Wherever a method is named below, the value is a machine-learned estimate of what it would give, not a calculation or measurement. Some random noise has been added.

Note on the H-La pair (HP–LaGa) in 3C-gallium monophosphide: E$_b$ (positive = bound) for neutral defects with ML-predicted HSE06 is about 1.9 eV.
[ML-predicted HSE06] The pair binding energy (neutral defects, isolated defects minus complex) for the Hf_i–Se_O pair in quartz (SiO2) (P3_221) is 0.02 eV.
For the Cl-Li pair (Cl_O–Liᵢ) in monoclinic zirconium dioxide (P2₁/c, no. 14), the ML-predicted HSE06 E_b (neutral pair from neutral constituents, positive if bound) is about -0.2 eV.
ML-predicted HSE06 predicts the E_bind (neutral defects, energy released on pairing) for an interstitial N atom complexed with an interstitial Ni atom in ZnTe to be 2.43 eV.
Note on the Mo_{Ga}–Pdᵢ center in gallium mononitride: association energy (neutral pair from neutral constituents, positive if bound) with ML-predicted HSE06 is 1.45 eV.
Applied to the Au_{Mo}–Se_{S} pair in molybdenite (molybdenum(IV) sulfide) (No. 194), ML-predicted HSE06 gives the binding energy of the complex (neutral defects, positive = bound) as 0.12 eV.
Within ML-predicted HSE06, the binding energy E_b (energy released on pairing) for neutral pair from neutral constituents for the F-S pair (F_{O}–S_{i}) in cuprite Cu2O comes to about 3.65 eV.
The value we adopt for the ML-predicted HSE06 complex binding energy for neutral pair from neutral constituents (> 0 is attractive) of a substitutional sulfur impurity at the arsenic site complexed with a substitutional bismuth impurity at the aluminum site in zinc-blende aluminum arsenide (F-43m, cubic) is 1.35 eV.
For a system consisting of a strontium substitutional on titanium adjacent to the titanium self-interstitial in anatase TiO2 (I41/amd, no. 141), the ML-predicted HSE06 binding energy Eb (neutral pair from neutral constituents, positive if bound) is 4.7 eV.
Applied to the (V_Zn–Br_O) defect complex in wurtzite zinc oxide (P6_3mc), ML-predicted HSE06 gives the complex binding energy (positive means attraction) for neutral pair from neutral constituents as 3.6 eV.
